Values estimated by a neural network for materials that may not exist (not calculations)

ML-r2SCAN meta-GGA predicts that Ba6Hf12Zn10Ga3Cu5 (space group P2/m) has a formation enthalpy of -0.22 eV atom⁻¹.